Machine-learning estimates, not calculations

Ti₄O₅(101) [I4/m]/BaPd(111) [Cmcm] was studied in ML-estimated r2SCAN+rVV10, where its ideal work of separation equals 2.14 J/m2.
PbTi₃O₇(001) [P2₁/m]/RbErO₂(10-14) [R-3m] was studied in ML-estimated r2SCAN+rVV10, where its ideal work of separation equals 1.64 J/m2.
Ga(010) on ZrSi2(001) (C49 structure) was studied in ML-estimated r2SCAN+rVV10 (remark: this method has passed no lab check, and failed one on pairs that react), where its ideal work of separation equals 1.97 J/m2.
P63/mmc Ho(10-10) on P4/nmm ZrSiSe(001) was studied in ML-estimated r2SCAN+rVV10, where its ideal work of separation equals 1.75 J/m2.
P21/c MoO2(010) on P-6m2 LiPd(0001) was studied in ML-estimated r2SCAN+rVV10, where its ideal work of separation equals 2.61 J/m2.
Zr₂N₂S(0001) [P6₃/mmc]/YVO₄(100) [I4₁/amd] was studied in ML-estimated r2SCAN+rVV10, where its ideal work of separation equals 1.07 J/m2.
Pt(110) [Fm-3m]/ZnO(11-20) [P6₃mc] was studied in ML-estimated r2SCAN+rVV10 (remark: this method failed a lab check: work of separation), where its ideal work of separation equals 1.87 J/m2.
ScNi₂(110) [Fd-3m]/Pt(110) [Fm-3m] was studied in ML-estimated r2SCAN+rVV10, where its ideal work of separation equals 5.59 J/m2.
Within ML-estimated r2SCAN+rVV10, P-6m2 WC(11-20) on I4/mcm Ta2Ni(101) is found to have an ideal work of separation of 5.36 J/m2.
Co₂Si(100) [Pnma]/CrSBr(001) [Pmmn] was studied in ML-estimated r2SCAN+rVV10 (remark: this method failed a lab check: work of separation), where its ideal work of separation equals 0.67 J/m2.
Zr₃Te(110) [I-4]/KH(100) [Fm-3m] was studied in ML-estimated r2SCAN+rVV10 (remark: this method failed a lab check: work of separation), where its ideal work of separation equals 1.07 J/m2.
Pm-3m Sc3InN(100) on P4/nmm ZrSiS(001) was studied in ML-estimated r2SCAN+rVV10, where its ideal work of separation equals 1.61 J/m2.
Im-3m Mo(100) on R-3m Y2C(0001) was studied in ML-estimated r2SCAN+rVV10, where its ideal work of separation equals 2.83 J/m2.
a Ru(0001)/TiSi-terminated Ti₅Si₃(0001) stack was studied in ML-estimated r2SCAN+rVV10 (remark: this method has passed no lab check, and failed one on pairs that react), where its ideal work of separation equals 5.32 J/m2.
Fm-3m Au(100) on Im-3m Ra(110) was studied in ML-estimated r2SCAN+rVV10, where its ideal work of separation equals 2.09 J/m2.
Within ML-estimated r2SCAN+rVV10, Fm-3m NiO(100) on Cmcm Sr3Sn2O7(100) is found to have an ideal work of separation of 1.11 J/m2.
Within ML-estimated r2SCAN+rVV10, MoSi₂(101) [I4/mmm]/Sr(0001) [P6₃/mmc] is found to have an ideal work of separation of 2.14 J/m2.
Pbcn FeAl3Si2(001) on Fm-3m BaO(100) was studied in ML-estimated r2SCAN+rVV10 (remark: this method failed a lab check: work of separation), where its ideal work of separation equals 1.36 J/m2.
Within ML-estimated r2SCAN+rVV10, In(001) [I4/mmm]/Sr₂NBr(0001) [R-3m] (remark: this method failed a lab check: work of separation) is found to have an ideal work of separation of 0.26 J/m2.
ThRh₃(110) [Pm-3m]/LaInO₃(001) [Pnma] was studied in ML-estimated r2SCAN+rVV10 (remark: this method failed a lab check: work of separation), where its ideal work of separation equals 2.59 J/m2.
Within ML-estimated r2SCAN+rVV10, a Ru(0001)/polar orthorhombic hafnia-type ZrO₂(210) stack (remark: this method failed a lab check: a work of adhesion's change between two substrates) is found to have an ideal work of separation of 1.37 J/m2.
P6322 Ni3N(10-11) on Cmcm NiB(010) was studied in ML-estimated r2SCAN+rVV10, where its ideal work of separation equals 4.11 J/m2.
MnIr(101) [P4/mmm]/LuIr₂(111) [Fd-3m] was studied in ML-estimated r2SCAN+rVV10, where its ideal work of separation equals 4.63 J/m2.
Within ML-estimated r2SCAN+rVV10, I4/mcm CuAl2(110) on F-43m NbRuSb(110) (remark: this method failed a lab check: work of separation) is found to have an ideal work of separation of 2.72 J/m2.
Pm-3m AuZn(111) on Pm-3m Ti3AlC(111) was studied in ML-estimated r2SCAN+rVV10, where its ideal work of separation equals 3.21 J/m2.
P4/mmm Ba2Nb5O9(001) on Pmna PdP2O6(010) was studied in ML-estimated r2SCAN+rVV10 (remark: this method failed a lab check: work of separation), where its ideal work of separation equals 1.82 J/m2.
Within ML-estimated r2SCAN+rVV10, VIr₃(100) [Pm-3m]/Ru(10-10) [P6₃/mmc] is found to have an ideal work of separation of 5.99 J/m2.
ZrSi₂(010) [Cmcm]/Ca₂Ta₂O₇(100) [Fd-3m] was studied in ML-estimated r2SCAN+rVV10 (remark: this method failed a lab check: work of separation), where its ideal work of separation equals 1.61 J/m2.
Within ML-estimated r2SCAN+rVV10, CoPt(101) [P4/mmm]/CaTi₂O₄(010) [Cmcm] is found to have an ideal work of separation of 2.3 J/m2.
a Ti(0001)/baddeleyite-type ZrO₂(−111) stack was studied in ML-estimated r2SCAN+rVV10 (remark: this method failed a lab check: a work of adhesion's change between two substrates), where its ideal work of separation equals 2.57 J/m2.
Within ML-estimated r2SCAN+rVV10, TiH₂(101) [I4/mmm]/La₂O₂Te(101) [I4/mmm] (remark: this method failed a lab check: work of separation) is found to have an ideal work of separation of 0.5 J/m2.
Within ML-estimated r2SCAN+rVV10, TbAs(100) [Fm-3m]/TiS₂(0001) [P-3m1] (remark: this method failed a lab check: work of separation) is found to have an ideal work of separation of 0.83 J/m2.